However they are worded, all statements below give machine-learned estimates of the named method's results, not calculations or measurements. Some random noise has been added.

Question: For Co(0001) deposited over 7.0 atoms/nm² of Al on tetragonal zirconia-type ZrO2(001) (remark: not checked against measurements), what is the work of separation (relaxed separated slabs minus the joined interface, per unit area, with the impurity on its preferred side) in ML-r2SCAN? Answer: 1.46 J/m².
System: Rh(111) in contact with IrO2(101) (rutile structure) across an interface containing 6.1e14 atoms/cm² of S (remark: this method has passed no lab check, and failed one on pairs that react); functional: ML-r2SCAN+rVV10; relaxed separation work: 1.11 J/m2.
For the nearest-neighbour configuration of Pt at an interstitial site and an extra Ag atom between lattice sites in La2O3 (P-3m1), the ML-HSE06 association energy (energy released on pairing, with all species neutral) is 1.8 eV.
The relaxed work of separation (impurity left on the energetically preferred surface) for Pt(111) deposited over Mn impurities at 1.4e15 cm⁻² on scheelite-type SrMoO4(001) (remark: not checked against measurements), according to ML-r2SCAN, is 1.25 J/m2.
When the first-neighbour pair formed by a vacant O site and an extra S atom between lattice sites in ZnO (P63mc) (remark: all defects neutral) is treated with ML-HSE06, the pair binding energy is 5.0 eV.
We report the ML-r2SCAN relaxed adhesion energy (work per area to split the interface, minimized over which surface keeps the impurity) for Cu(111) in contact with rutile-type SnO2(101) across an interface containing Cl at an areal density of 11.0 nm^-2 (remark: not checked against measurements) as about 0.3 J/m².
The ML-r2SCAN result for the interface segregation energy of the Yb (fcc)/Si(111) heterointerface hosting a substitutional Te atom (remark: an idealized interface) is -1.6 eV.
